Estimates for ideal, clean interfaces

| formula | theory | remark | work of separation [J/m²] |
|---|---|---|---|
| Ni(111) [Fm$\bar{3}$m] on Pd$_{7}$Se$_{4}$(010) [P2$_{1}$2$_{1}$2] | estimated r²SCAN+rVV10 | - | 2.73 |
| I41/amd MoB(001) on F-43m BeSe(100) | estimated r²SCAN+rVV10 | this method failed a lab check: work of separation | 1.3 |
| Co(110) [Fm$\bar{3}$m] on CaCrO$_{4}$(100) [I4$_{1}$/amd] | estimated r²SCAN+rVV10 | this method failed a lab check: work of separation | 1.77 |
| MgB$_{2}$(0001) [P6/mmm] on Gd$_{2}$BiO$_{2}$(103) [I4/mmm] | estimated r²SCAN+rVV10 | - | 2.25 |